# Properties predicted by machine learning for materials that may not exist (not simulated directly)

ML-r2SCAN+rVV10 run on Pb3Se2S (space group Pnma, #62) finished: electron effective mass = 0.26 m₀